Surrogate-model predictions

Within ML-predicted r2SCAN+rVV10, Mo2N(001) [I4_1/amd] grown on PbF2(111) [Fm-3m] (remark: this method failed a lab check: work of separation) is found to have an interface separation energy of 1.07 J/m2.
Within ML-predicted r2SCAN+rVV10, Y2C3(100) [I-43d] grown on ZnAl2O4(100) [Fd-3m] (remark: this method failed a lab check: work of separation) is found to have an interface separation energy of 2.82 J/m2.
K(100) [Im-3m] grown on NbIr(110) [P4/mmm] was studied in ML-predicted r2SCAN+rVV10, where its interface separation energy equals 1.09 J/m2.
Within ML-predicted r2SCAN+rVV10, P41212 Ti5Si4(100) on Pnma BaH2(001) (remark: this method failed a lab check: work of separation) is found to have an interface separation energy of 1.37 J/m2.
Pt2B(0001) [P6_3/mmc] grown on Li(110) [Im-3m] was studied in ML-predicted r2SCAN+rVV10, where its interface separation energy equals 2.87 J/m2.
Within ML-predicted r2SCAN+rVV10, Pnnm CuSe2(101) on F-43m NiMnSb(100) is found to have an interface separation energy of 2.15 J/m2.
Li(110) [Im-3m] grown on Ca(111) [Fm-3m] was studied in ML-predicted r2SCAN+rVV10, where its interface separation energy equals 1.03 J/m2.
La2O3(0001) [P-3m1] grown on AgScSe2(10-10) [P-3m1] was studied in ML-predicted r2SCAN+rVV10, where its interface separation energy equals 1.21 J/m2.
C2/m TaSb2(10-1) on P63/mmc Mg(0001) was studied in ML-predicted r2SCAN+rVV10, where its interface separation energy equals 1.06 J/m2.
Fm-3m Al(111) on R-3m BaGeF6(11-20) was studied in ML-predicted r2SCAN+rVV10 (remark: this method failed a lab check: work of separation), where its interface separation energy equals 0.31 J/m2.
LiPb(10-11) [R-3m] grown on Rh(111) [Fm-3m] was studied in ML-predicted r2SCAN+rVV10, where its interface separation energy equals 2.58 J/m2.
Ag(001) in contact with TaC(001) was studied in ML-predicted r2SCAN+rVV10 (remark: this method has passed no lab check, and failed one on pairs that react), where its work of interfacial separation per unit area equals 1.66 J/m2.
Within ML-predicted r2SCAN+rVV10, Tl(0001) in contact with AlF3(10−10) (remark: this method failed a lab check: a work of adhesion's change between two substrates) is found to have a work of interfacial separation per unit area of 0.26 J/m2.
P63/mmc Pt2B(0001) on Fm-3m NdSb(100) was studied in ML-predicted r2SCAN+rVV10, where its interface separation energy equals 2.37 J/m2.
VN(100) [Fm-3m] grown on CrN(100) [Fm-3m] was studied in ML-predicted r2SCAN+rVV10 (remark: this method failed a lab check: work of separation), where its interface separation energy equals 3.86 J/m2.
V3B2(110) [P4/mbm] grown on SrN6(011) [Fddd] was studied in ML-predicted r2SCAN+rVV10 (remark: this method failed a lab check: work of separation), where its interface separation energy equals 3.89 J/m2.
Within ML-predicted r2SCAN+rVV10, Fm-3m Pb(111) on C2/m Nb2Se(100) is found to have an interface separation energy of 1.31 J/m2.
Within ML-predicted r2SCAN+rVV10, CuPd(110) in contact with B-terminated ScB2(0001) (remark: this method has passed no lab check, and failed one on pairs that react) is found to have a work of interfacial separation per unit area of 4.28 J/m2.
Pm-3m AuZn(110) on P-6m2 InSe(0001) was studied in ML-predicted r2SCAN+rVV10 (remark: this method failed a lab check: work of separation), where its interface separation energy equals 0.41 J/m2.
TiRe(110) [Pm-3m] grown on CrO2(110) [P4_2/mnm] was studied in ML-predicted r2SCAN+rVV10, where its interface separation energy equals 4.26 J/m2.
Within ML-predicted r2SCAN+rVV10, Ta2Ni(110) [I4/mcm] grown on Ni2Si(100) [Pnma] is found to have an interface separation energy of 5.07 J/m2.
Pt2Si3(0001) [P6_3/mmc] grown on SrZnO2(100) [Pnma] was studied in ML-predicted r2SCAN+rVV10 (remark: this method failed a lab check: work of separation), where its interface separation energy equals 1.74 J/m2.
Within ML-predicted r2SCAN+rVV10, HgPo(100) [Fm-3m] grown on SrF2(110) [Fm-3m] (remark: this method failed a lab check: work of separation) is found to have an interface separation energy of 0.29 J/m2.
Within ML-predicted r2SCAN+rVV10, CuTe(001) [Pmmn] grown on SrMg(100) [Pm-3m] is found to have an interface separation energy of 1.62 J/m2.